Machine-learning estimates, not calculations

{"formula": "PtAl(100)/KI(100)", "xc": "ML-r²SCAN+rVV10", "remark": "this method failed a lab check: work of separation", "interfacial work of separation [J/m^2]": 0.6}
{"formula": "MnF2(100)/LaYO3(100)", "xc": "ML-r²SCAN+rVV10", "interfacial work of separation [J/m^2]": 1.5}
{"formula": "hexagonal YSi2(10-10)/MnTiO3(01-12)", "xc": "ML-r²SCAN+rVV10", "remark": "this method failed a lab check: work of separation", "interfacial work of separation [J/m^2]": 1.1}
{"formula": "BaAg5(10-10)/MgF2(110)", "xc": "ML-r²SCAN+rVV10", "remark": "this method failed a lab check: work of separation", "interfacial work of separation [J/m^2]": 0.6}
{"formula": "TiTe2(0001)/Sb2Te(0001)", "xc": "ML-r²SCAN+rVV10", "interfacial work of separation [J/m^2]": 0.3}
{"formula": "Ru4Si3(001)/Ir(110)", "xc": "ML-r²SCAN+rVV10", "interfacial work of separation [J/m^2]": 6}
{"formula": "PtSn(10-11)/Mg(0001)", "xc": "ML-r²SCAN+rVV10", "interfacial work of separation [J/m^2]": 2.4}
{"formula": "VIr3(100)/V2B3(010)", "xc": "ML-r²SCAN+rVV10", "interfacial work of separation [J/m^2]": 5.6}